Within ML-r2SCAN+U, NiGdO2 (P21/m) is found to have a largest site-resolved magnetic moment of 6.9 μB.
Within ML-r²SCAN, Co2Sr2SiC (Immm, #71) is found to have a largest site-resolved magnetic moment of 0.78 μB.
Within ML-r²SCAN, Zn3NiSr3 (Cmcm, #63) is found to have a largest site-resolved magnetic moment of 0.112 μB.
TiPdEuTe5 (Pm, #6) was studied in ML-r²SCAN, where its largest site-resolved magnetic moment equals 7.0 μB.